Estimated by a model fitted to DFT

crystal  space group  case  functional  result
o-HfO2  Pca21  C on Hf's site next to Si on Hf's site  estimated HSE06  pair binding energy at total charge +4 0.95 eV
zinc-blende InP  -  Ga on the In site beside an As_P substitution  estimated HSE06  binding energy (positive if they attract) (As_P(0) + Ga_In(0) → As_P–Ga_In(0)) 0.06 eV
germanium-I  -  complex of a substitutional Al dopant and a vanadium interstitial defect  surrogate HSE06  binding energy (positive if they attract) (Al_Ge(-1) + vanadium_i(+1) → Al_Ge–vanadium_i(0)) 0.6 eV
zinc-blende BAs  -  Re atom occupying a B site next to Si substituting for B  estimated HSE06  complex binding energy for total charge +2 -0.31 eV
theta-Al2O3  C2/m  Ta_Al-Y_Al pair  surrogate HSE06  energy gain upon Ta_Al(+1) + Y_Al(0) → Ta_Al–Y_Al(+1) 0.21 eV
anatase TiO2  -  Cu on the Ti sublattice directly beside interstitial Be  estimated HSE06  binding energy (positive if they attract) (between neutral defects) 5.45 eV
zinc-blende GaAs  -  interstitial Li atom next to the Si-on-As substitution  estimated HSE06  binding energy (positive if they attract) (Fermi level at the conduction band's bottom) 0.37 eV
diamond cubic Si  -  nearest-neighbour configuration of the N_Si substitutional defect and a single Si interstitial  estimated HSE06  binding energy (positive if they attract) (Fermi level at the valence band's top) 2.43 eV
monoclinic ZrO2  -  Ti occupying one Zr site with one Se atom in place of a host O atom as its nearest neighbour  estimated HSE06  binding energy of the -1 complex 0.56 eV
bixbyite In2O3  Ia-3  nearest-neighbor pair of a Ni_i interstitial and Ga substituting for In  ML-HSE06  binding energy at E_F = the host's own trapped hole's level 0.28 eV
bulk hexagonal BN  -  complex of F on the N site and a Cu atom at an interstitial site  estimated HSE06  binding energy (Fermi level at mid-gap) 1.28 eV
litharge-type SnO  -  one Al atom in place of a host Sn atom paired with K at a site normally held by Sn at nearest-neighbour distance  ML-estimated HSE06  binding energy in the neutral charge state 0.8 eV
zincite (ZnO)  -  Zr on Zn's site next to interstitial Mn  estimated HSE06  binding energy (positive if they attract) (Zr_Zn(+2) + Mn_i(+1) → Zr_Zn–Mn_i(+3)) -0.93 eV
rutile GeO2  -  V_Ge-Ni_i complex  ML-estimated HSE06  complex binding energy, v_Ge(-2) + Ni_i(+2) → v_Ge–Ni_i(0) 4.27 eV
wurtzite GaN  P63mc  nearest-neighbor pair of interstitial Ni and an Ag_Ga substitution  estimated HSE06  binding energy (positive if they attract) (Ag_Ga(-2) + Ni_i(0) → Ag_Ga–Ni_i(-2)) 0.68 eV
4H-SiC  -  F_C substitutional defect next to substitutional Al on the Si site  surrogate HSE06  binding energy (positive if they attract) (Al_Si(-1) + F_C(+3) → Al_Si–F_C(+2)) 2.29 eV
Hf0.5Zr0.5O2 in hafnia's polar orthorhombic form, with Hf and Zr in alternate (001) planes  -  Be on Hf's site next to Zn on Zr's site  estimated HSE06  neutral complex dissociation energy 1.63 eV
wurtzite AlN  -  Zn occupying one Al site next to Zn substituting for Al  surrogate HSE06  pair binding energy (Zn_Al(-1) + Zn_Al(-1) → Zn_Al–Zn_Al(-2)) -0.6 eV
hexagonal La2O3  P-3m1  Si on La's site next to interstitial Be  estimated HSE06  neutral complex dissociation energy 0.91 eV
β-Ga2O3  -  P occupying one Ga site in the first coordination shell of a single Zn atom replacing Ga  ML-predicted HSE06  binding energy of the complex formed via P_Ga(+2) + Zn_Ga(0) → P_Ga–Zn_Ga(+2) 0.44 eV
rutile SnO2  P42/mnm  interstitial carbon beside a niobium atom occupying a tin site  estimated HSE06  binding energy for all-neutral constituents 0.72 eV
zinc-blende GaSb  -  vacancy on the Sb site beside C replacing a Ga atom  ML-HSE06  binding energy associated with C_Ga(+1) + v_Sb(-1) → C_Ga–v_Sb(0) 0.94 eV
rhombohedral LaAlO3  -  Ta on Al's site next to interstitial K  ML-HSE06  binding energy for E_F pinned at the valence band's top -0.16 eV
zinc-blende GaP  F-43m  Sc on Ga's site next to interstitial N  ML-estimated HSE06  complex binding energy, Sc_Ga(0) + N_i(+1) → Sc_Ga–N_i(+1) 0.39 eV
bixbyite Y2O3  -  lithium interstitial beside a carbon interstitial  ML-estimated HSE06  pair binding energy (C_i(+1) + Li_i(+1) → C_i–Li_i(+2)) -0.12 eV
crystalline InGaZnO4, with Ga and Zn ordered in rows  -  nearest-neighbour pair of interstitial N and the Al-on-Zn substitution  surrogate HSE06  binding energy of the pair in charge state +2 -0.39 eV
wurtzite BeO  P63mc  selenium substituting for oxygen paired with tellurium replacing an oxygen atom  estimated HSE06  pair binding energy at total charge 0 0.44 eV
zinc-blende ZnSe  F-43m  Co_i defect next to a single Cu atom replacing Zn  surrogate HSE06  binding energy (Fermi level at the valence band's top) 0.42 eV
zinc-blende ZnTe  -  N at a site normally held by Te adjacent to the Ti-on-Zn substitution  estimated HSE06  complex binding energy, N_Te(-1) + Ti_Zn(0) → N_Te–Ti_Zn(-1) 0.4 eV